Approximate values: calculated results with some random noise added.

Method: approximate hybrid DFT (HSE06); property: binding energy of the complex for neutral pair from neutral constituents (> 0 is attractive); structure: a substitutional beryllium impurity at the boron site adjacent to a substitutional beryllium impurity at the boron site in cubic boron arsenide; value: 0.31 eV.
The table lists the approximate hybrid DFT (HSE06) binding energy of the complex for neutral pair from neutral constituents (> 0 is attractive) for Si on As's site next to Si on Ga's site in zinc-blende GaAs (F-43m) as about 2.33 eV.
We report the approximate hybrid DFT (HSE06) binding energy of the complex for neutral pair from neutral constituents (> 0 is attractive) for a substitutional oxygen impurity at the nitrogen site adjacent to a substitutional tin impurity at the gallium site in wurtzite gallium nitride (P6<sub>3</sub>mc, no. 186) as 0.7 eV.
Within the approximate hybrid DFT (HSE06) approximation, the binding energy of the complex for neutral pair from neutral constituents (> 0 is attractive) for a substitutional beryllium impurity at the gallium site adjacent to antisite gallium on the antimony sublattice in zinc blende gallium antimonide (F-43m, no. 216) (remark: Ga_Sb(0) may not be converged) takes the value 0.06 eV.
